copper nickel oxide CuNi3O7 [No. 148] by ML-r2SCAN → density 5.57 g/cm³